RhGaMg₄Th [P4₂/mnm] by ML-DFT-r2SCAN => D(EF) 0.379 per eV per atom